(2 1 0)-oriented BaLiSb surface [Pnma, orthorhombic]
functional: ML-r2SCAN+rVV10
ionization potential (IP): 3.75 eV

Sm3Fe5O12 [Ia-3d], Cl on O's site
functional: ML-HSE06
remark: further charges may be stable; 4f levels left out
charge-state transition level (+/0) referenced to the VBM: 3.15 eV

a-AlWLaOx (Al:W:La = 48:26:26)
functional: ML-r2SCAN
remark: a learned potential made the glass
zero-frequency dielectric constant: 12.9

a-As–Sb–Se–S (23 at.% As, 53 at.% Sb, 19 at.% Se and 5 at.% S)
functional: ML-r2SCAN+rVV10
remark: a learned potential made the glass
Young modulus: 28.5 GPa

junction between β-Al₀.₂₅In₀.₅Ga₁.₂₅O₃ and β-AlGa₀.₇₅In₀.₂₅O₃ (substrate: β-Al₀.₇₅Ga₁.₂₅O₃(−201))
functional: an ML model of a dielectric-dependent hybrid + spin-orbit coupling
remark: this method failed a lab check
valence band offset (β-Al₀.₂₅In₀.₅Ga₁.₂₅O₃ relative to β-AlIn₀.₂₅Ga₀.₇₅O₃): 0.46 eV

(12-32)-oriented RhBa₃KO₆ surface [R-3c, rhombohedral]
functional: ML-r2SCAN
surface energy per unit area: 0.78 J m⁻²

ZnInAs₄ [Pc, monoclinic]
functional: ML-r2SCAN+rVV10
formation energy from the elements: -0.16 eV per atom

Fm-3m Rb2S(111) on P63/mmc MoS2(0001)
functional: ML-r2SCAN+rVV10 with HSE06 band edges
valence band offset (Rb₂S relative to MoS₂): 0.67 eV

HfMg₃O₅ [P2₁/c, monoclinic], magnesium antisite on the hafnium site, optimal growth conditions for forming the defect
functional: ML-r2SCAN with HSE06 band edges
remark: further charges may be stable
formation energy with the Fermi level at midgap: -0.08 eV

AsTeSe3 [P21/c]
functional: ML-r2SCAN+rVV10
hole effective mass: 0.65 m₀

(0 1 0)-oriented ZnAg₂SiSe₄ surface [Pc, monoclinic], from the bulk band edges
functional: ML-r2SCAN
ionization potential (IP): 5.84 eV

NdKTeSe [R3m, rhombohedral]
functional: ML-r2SCAN
elastic shear modulus: 20.3 GPa